formula	symmetry	theory	remark	result
crystalline Ni3Ir on amorphous HfSiO4	-	ML-r2SCAN	a learned potential made the glass; this method failed a lab check	effective work function 5.03 eV
Er3Mn5NbNi9B12Ru6	Cmcm	ML-r2SCAN	-	formation energy -0.50 eV per atom